At the ML-r2SCAN meta-GGA level, the amorphous SiO2/HfO2 interface modified by an oxide layer of 75 at.% Ac and 25 at.% Lu on a cation basis (remark: a learned potential made the glass; this method failed a lab check; the HfO2 is largely crystalline) shows a gate threshold voltage shift of -0.511 V.
According to ML-r2SCAN meta-GGA, Hf3CuN2(11-24) surface in P6_3/mmc has a work function Φ of 3.33 eV.
At the ML-r2SCAN meta-GGA level, NiMgPr2O6 in P2_1/c shows a K0 of 167 GPa.
At the ML-r2SCAN meta-GGA level, Ir4CaB4(001) surface in P4_2/nmc shows a nitrogen adsorption energy calculated with the r²SCAN functional of -0.67 eV.
According to ML-r²SCAN+U, ordered Ba0.125Ca0.875LaFeSnO6 in P-1 (300 K) has an isotopically pure lattice thermal conductivity of 3.4 W/m-K.
According to ML-HSE06 hybrid DFT, a K vacancy in PuLiKS3 in P2_1 (remark: further charges may be stable) has a (-/0) level relative to the valence band maximum of 0.32 eV.
According to ML-r²SCAN with HSE06's shift, amorphous Si58Lu42 oxide (remark: a learned potential made the glass; this method failed a lab check) has an estimated Tauc gap of 6.21 eV.
According to ML-r²SCAN+rVV10 with HSE06 band edges, ML bismuth oxychloride in contact with nickel(100) (remark: this method failed a lab check) has an n-type Schottky barrier height of -0.33 eV.